{"formula": "La5Sb3", "sg": "P63/mcm", "case": "(10-16) surface", "xc": "ML-r2SCAN", "E_ads of OH (r2SCAN) [eV]": -2.8}
{"formula": "Pt3Fe", "sg": "Imm2", "case": "(010) surface", "xc": "an ML model of the study of adsorption in HSE06 (starting from r2SCAN's structures)", "adsorption energy E_ads of H at the HSE06 level [eV]": -0.6}
{"formula": "VZrGe", "sg": "P-62m", "case": "(11-21) surface", "xc": "an ML model of the study of adsorption in HSE06+D4 (starting from r2SCAN's structures)", "ΔE_ads of H (HSE06-D4) [eV]": -1.6}
{"formula": "La4RuSe2S", "sg": "P1", "case": "(100) surface", "xc": "ML-RPBE", "RPBE-calculated oxygen adsorption energy ΔE_O* [eV]": -2.2}
{"formula": "TaTiSi", "sg": "P-62m", "case": "(11-22) surface", "xc": "ML-RPBE", "RPBE-calculated hydrogen adsorption energy ΔE_H* [eV]": -1.1}
{"formula": "PdIr3La3Sr", "sg": "P21", "case": "(001) surface", "xc": "ML-RPBE", "RPBE-calculated adsorption energy E_ads for OH [eV]": -1.4}
{"formula": "ZnIrW", "sg": "Cmcm", "case": "(130) surface", "xc": "an ML model of the study of adsorption in HSE06 (starting from r2SCAN+rVV10's structures)", "adsorption energy E_ads of O at the HSE06 level [eV]": -1.2}
{"formula": "RhCa2Ba", "sg": "Cmcm", "case": "(001) surface", "xc": "ML-RPBE", "RPBE-calculated oxygen adsorption energy ΔE_O* [eV]": -2.0}
{"formula": "Pt3W", "sg": "P63/mmc", "case": "(0001) surface", "xc": "ML-RPBE", "RPBE-calculated adsorption energy E_ads for CO [eV]": -1.3}
{"formula": "Zn3FrO4", "sg": "Pm-3m", "case": "(100) surface", "xc": "ML-RPBE", "RPBE-calculated hydrogen adsorption energy ΔE_H* [eV]": -1.5}
{"formula": "Tc12Co14ZnLi3", "sg": "R-3m", "case": "(0001) surface", "xc": "ML-RPBE", "RPBE-calculated sulfur adsorption energy ΔE_S* [eV]": -1.6}
{"formula": "IrSrO3", "sg": "Pnma", "case": "(100) surface", "xc": "ML-RPBE", "RPBE-calculated oxygen adsorption energy ΔE_O* [eV]": 1.4}
{"formula": "Al5Ir4Co", "sg": "P4/mmm", "case": "(101) surface", "xc": "ML-r2SCAN", "E_ads of NH3 (r2SCAN) [eV]": -1.2}
{"formula": "Ni4Zr7N2", "sg": "Fmm2", "case": "(100) surface", "xc": "ML-RPBE", "RPBE-calculated oxygen adsorption energy ΔE_O* [eV]": -2.6}
{"formula": "Pd9Ir9Ta5Tm", "sg": "P4/mmm", "case": "(101) surface", "xc": "an ML model of the study of adsorption in HSE06+D4 (starting from r2SCAN's structures)", "energy of adsorption of NH3 from the D4-corrected HSE06 hybrid functional [eV]": -1.6}
{"formula": "LaCo", "sg": "Pm-3m", "case": "(221) surface", "xc": "an ML model of the study of adsorption in HSE06+D4 (starting from r2SCAN's structures)", "ΔE_ads of H (HSE06-D4) [eV]": -1.0}
{"formula": "Y2Mo3TaC2", "sg": "Amm2", "case": "(001) surface", "xc": "an ML model of the study of adsorption in HSE06 (starting from r2SCAN+rVV10's structures)", "ΔE_ads(CO) at the HSE06 level [eV]": -2.4}
{"formula": "In4Se3", "sg": "Pnnm", "case": "(010) surface", "xc": "ML-RPBE", "RPBE-calculated hydrogen adsorption energy ΔE_H* [eV]": 1.0}
{"formula": "Fe3Ti2Ga4Mg", "sg": "P4/mmm", "case": "(110) surface", "xc": "ML-RPBE", "RPBE-calculated adsorption energy E_ads for OH [eV]": -1.1}
{"formula": "Ti2Sc4GeS3", "sg": "Cm", "case": "(001) surface", "xc": "ML-RPBE", "RPBE-calculated nitrogen adsorption energy ΔE_N* [eV]": -1.7}
{"formula": "MoSc8N9", "sg": "I4/mmm", "case": "(110) surface", "xc": "an ML model of the study of adsorption in HSE06+D4 (starting from r2SCAN's structures)", "energy of adsorption of CO from the D4-corrected HSE06 hybrid functional [eV]": -1.4}
{"formula": "Ho2Pd2Sb", "sg": "Cmmm", "case": "(131) surface", "xc": "an ML model of the study of adsorption in HSE06 (starting from r2SCAN+rVV10's structures)", "ΔE_ads(CO) at the HSE06 level [eV]": -1.1}
{"formula": "Pd5FeP", "sg": "P4/mmm", "case": "(113) surface", "xc": "ML-RPBE", "RPBE-calculated oxygen adsorption energy ΔE_O* [eV]": 0.4}
{"formula": "Cd2Cu4AlTi6", "sg": "I4/mmm", "case": "(001) surface", "xc": "ML-r2SCAN", "E_ad of H using r²SCAN [eV]": 0.1}
{"formula": "TaMoS3", "sg": "P21/m", "case": "(111) surface", "xc": "ML-BEEF-vdW, on RPBE's structures", "adsorption energy ΔE_ads of CO calculated with the BEEF-vdW functional [eV]": -1.0}
{"formula": "ruthenia", "sg": "I4/m", "case": "(110) surface", "xc": "ML-RPBE", "RPBE-calculated oxygen adsorption energy ΔE_O* [eV]": 1.9}
{"formula": "Ta5C3Pb2", "sg": "R-3m", "case": "(01-12) surface", "xc": "ML-RPBE", "RPBE-calculated oxygen adsorption energy ΔE_O* [eV]": -1.4}
{"formula": "laihunite (Fe3Si2O8)", "case": "(112) surface", "xc": "ML-RPBE", "RPBE-calculated carbon adsorption energy ΔE_C* [eV]": 3.8}
{"formula": "W6Ir2CO3", "sg": "Cmcm", "case": "(130) surface", "xc": "ML-RPBE", "RPBE-calculated nitrogen adsorption energy ΔE_N* [eV]": -1.3}
{"formula": "Y3CeSn2Se2", "sg": "R3m", "case": "(10-14) surface", "xc": "ML-RPBE", "RPBE-calculated hydrogen adsorption energy ΔE_H* [eV]": -0.1}
{"formula": "Sn4In2Mg3", "sg": "P-1", "case": "(10-1) surface", "xc": "ML-RPBE", "RPBE-calculated oxygen adsorption energy ΔE_O* [eV]": -0.7}
{"formula": "Ti2Sn9Te16", "sg": "Pmmn", "case": "(021) surface", "xc": "an ML model of the study of adsorption in HSE06 (starting from r2SCAN's structures)", "adsorption energy E_ads of O at the HSE06 level [eV]": 0.3}